Crystal & Theory & Remark & Young's modulus [GPa] \\
\hline
amorphous Te59La32Ti9 oxynitride with 48% N & ML-r2SCAN+rVV10 & a learned potential made the glass & 51.2 \\
a-As-Sb-Si (24 at.% Sb and 15 at.% Si, balance As) & ML-r2SCAN+rVV10 & a learned potential made the glass & 33.9 \\
amorphous Ag83Ti17 oxide & ML-r2SCAN+rVV10 & a learned potential made the glass & 63 \\
amorphous silicon hafnium bismuth oxide (Si$_{0.47}$Hf$_{0.44}$Bi$_{0.09}$O$_{1.955}$) & ML-r2SCAN+rVV10 & a learned potential made the glass & 85 \\
amorphous Ba51La49 oxide & ML-r2SCAN+rVV10 & a learned potential made the glass & 48.3 \\
amorphous zirconium aluminum hafnium silicon oxide (Zr$_{0.64}$Al$_{0.17}$Hf$_{0.14}$Si$_{0.05}$O$_{1.915}$) & ML-r2SCAN+rVV10 & a learned potential made the glass & 140 \\
a-LaAlON (30 at.% La, 12.3 at.% Al, 46.2 at.% O and 11.5 at.% N) & ML-r2SCAN+rVV10 & a learned potential made the glass & 84 \\
amorphous Fe-Ni-Al alloy (21 at.% Ni and 12 at.% Al, balance Fe) & ML-r2SCAN & a learned potential made the glass; the modulus is about 15% above a fully relaxed glass's & 141 \\
amorphous Sb29Si17Sn20Sc34 & ML-r2SCAN+rVV10 & a learned potential made the glass & 57 \\
amorphous lead indium silicon aluminum oxide (Pb$_{0.45}$In$_{0.28}$Si$_{0.17}$Al$_{0.1}$O$_{1.36}$) & ML-r2SCAN+rVV10 & a learned potential made the glass & 49.4 \\
amorphous Si28Ge5Te67 & ML-r2SCAN+rVV10 & a learned potential made the glass & 17.0 \\
amorphous tin gallium tungsten oxide (Sn$_{0.8}$Ga$_{0.13}$W$_{0.07}$O$_{2.005}$) & ML-r2SCAN+rVV10 & a learned potential made the glass & 122 \\
amorphous W-La alloy (19 at.% La, balance W) & ML-r2SCAN & a learned potential made the glass; the modulus is about 15% above a fully relaxed glass's & 102 \\
amorphous Mo-B-C alloy (12 at.% B and 4 at.% C, balance Mo) & ML-r2SCAN & a learned potential made the glass; the modulus is about 15% above a fully relaxed glass's & 196 \\
amorphous aluminum zirconium oxide (Al$_{0.74}$Zr$_{0.26}$O$_{1.63}$) & ML-r2SCAN+rVV10 & a learned potential made the glass & 151 \\
a-B-N (24 at.% N, balance B, ρ = 3.021 g/cm³) & ML-r2SCAN+rVV10 & a learned potential made the glass & 574 \\
a-SiTeCaON (25.8 at.% Si, 8.6 at.% Te, 3 at.% Ca, 43.8 at.% O and 18.8 at.% N) & ML-r2SCAN+rVV10 & a learned potential made the glass & 89 \\
amorphous Hf51La37Zr12 oxynitride with 45% N & ML-r2SCAN+rVV10 & a learned potential made the glass & 113 \\
amorphous silicon titanium tantalum oxide (Si$_{0.71}$Ti$_{0.2}$Ta$_{0.09}$O$_{2.045}$) & ML-r2SCAN+rVV10 & a learned potential made the glass & 65 \\
amorphous In63Ga20Sn17 oxide & ML-r2SCAN+rVV10 & a learned potential made the glass & 113 \\
amorphous Hf47Ba23Si21La9 oxynitride with 42% N & ML-r2SCAN+rVV10 & a learned potential made the glass & 93 \\
amorphous Te55Ba29Mg16 oxide & ML-r2SCAN+rVV10 & a learned potential made the glass & 38.1 \\
amorphous As40Hf34Te26 & ML-r2SCAN+rVV10 & a learned potential made the glass & 51.1 \\
amorphous Fe65Pd18B11P6 & ML-r2SCAN & a learned potential made the glass; the modulus is about 15% above a fully relaxed glass's & 127 \\
a-Ge-Ta-S-Sb (28 at.% Ta, 25 at.% S and 16 at.% Sb, balance Ge) & ML-r2SCAN+rVV10 & a learned potential made the glass & 70 \\
a-Ge-As-Te-Se (26 at.% As, 21 at.% Te and 16 at.% Se, balance Ge) & ML-r2SCAN+rVV10 & a learned potential made the glass & 30.3 \\
a-Fe-B-P-Si (30 at.% B, 9 at.% P and 3 at.% Si, balance Fe) & ML-r2SCAN & a learned potential made the glass; the modulus is about 15% above a fully relaxed glass's & 199 \\
amorphous lanthanum titanium scandium zirconium oxide (La$_{0.47}$Ti$_{0.24}$Sc$_{0.17}$Zr$_{0.12}$O$_{1.68}$) & ML-r2SCAN+rVV10 & a learned potential made the glass & 101 \\
amorphous Cu-Ta-Zr alloy (35 at.% Ta and 19 at.% Zr, balance Cu) & ML-r2SCAN & a learned potential made the glass; the modulus is about 15% above a fully relaxed glass's & 103 \\
amorphous Fe-B-Co-Ni alloy (13 at.% B, 9 at.% Co and 5 at.% Ni, balance Fe) & ML-r2SCAN & a learned potential made the glass; the modulus is about 15% above a fully relaxed glass's & 160 \\
amorphous bismuth tantalum indium oxide (Bi$_{0.73}$Ta$_{0.18}$In$_{0.09}$O$_{1.68}$) & ML-r2SCAN+rVV10 & a learned potential made the glass & 54 \\
amorphous indium zirconium yttrium oxide (In$_{0.6}$Zr$_{0.23}$Y$_{0.17}$O$_{1.615}$) & ML-r2SCAN+rVV10 & a learned potential made the glass & 113 \\